## HfGe6Rh4Se8S in R-3
ML-DFT-r2SCAN results
high-frequency dielectric constant ε∞ (r2SCAN): 18

## SrYAuTe3 in P4/mmm
ML-DFT-r2SCAN results
high-frequency dielectric constant ε∞ (r2SCAN): 9